ML estimates for materials that may not exist (not calculations):

| Crystal | Functional | Remark | Schottky barrier Φ_n [eV] |
|---|---|---|---|
| scandium phosphide deposited on aluminum nitride (10-10) | ML-r2SCAN with HSE06 band edges | this method failed a lab check | 2.6 |
| CaAg deposited on InAlAs2(110) | ML-r2SCAN with HSE06 band edges | this method failed a lab check | 0.3 |
| YZn deposited on AlGaN2(10-10) | ML-r2SCAN with HSE06 band edges | this method failed a lab check | 1.8 |
| Cr3Ge on N-terminated diamond(110) | ML-r2SCAN with HSE06 band edges | this method failed a lab check | 2.6 |
| Ti3Pd5 deposited on InGaP2(110) | ML-r2SCAN with HSE06 band edges | this method failed a lab check | 0.8 |
| ZrSi on AlN(10-10) | ML-r2SCAN with HSE06 band edges | this method failed a lab check | 2.5 |
| Ni2In deposited on β-Ga2O3(001) | ML-r2SCAN with HSE06 band edges | this method failed a lab check | 0.9 |
| yttrium deposited on F-terminated diamond(110) | ML-r2SCAN with HSE06 band edges | this method failed a lab check | 1.0 |
| zirconium monogermanide deposited on gallium nitride (10-10) | ML-r2SCAN with HSE06 band edges | this method failed a lab check | 0.8 |
| gold diantimonide deposited on germanium(110) | ML-r2SCAN with HSE06 band edges | this method failed a lab check | 0.6 |
| LaTe on InGaAs2(001) | ML-r2SCAN with HSE06 band edges | this method failed a lab check | -0.2 |
| Ni3Ge deposited on cadmium selenide (0001) | ML-r2SCAN with HSE06 band edges | this method failed a lab check | -0.1 |
| LaIr2 on AlGaAs2(001) | ML-r2SCAN with HSE06 band edges | this method failed a lab check | 0.7 |
| pentatantalum trisilicide deposited on aluminum nitride (0001) | ML-r2SCAN with HSE06 band edges | this method failed a lab check | 2.5 |
| La5Si3 deposited on InGaP2(001) | ML-r2SCAN with HSE06 band edges | this method failed a lab check | 0.5 |
| Lu5Si3 deposited on silicon(110) | ML-r2SCAN with HSE06 band edges | this method failed a lab check | 0.3 |